Machine-learning estimates, not calculations

ML-predicted r2SCAN+rVV10 predicts that rhombohedral PdCoO2(01-12) on hexagonal Ru2B3(10-10) has a W_sep of 3.17 J/m².
ML-predicted r2SCAN+rVV10 predicts that tetragonal Zr9S2(001) on tetragonal Zr3GeO8(001) (remark: this method failed a lab check: work of separation) has a W_sep of 2.79 J/m².